Surrogate-model predictions

estimated HSE06 hybrid DFT run on Si, N–Li complex (N_Si–Li_i) (remark: shallow levels aren't counted) finished: E(+/0) - E_VBM = 0.01 eV
ML-predicted HSE06 hybrid DFT run on MgO [Fm-3m], Ti on Mg's site next to interstitial Cr (remark: shallow levels aren't counted) finished: E(3+/2+) - E_VBM = 2.46 eV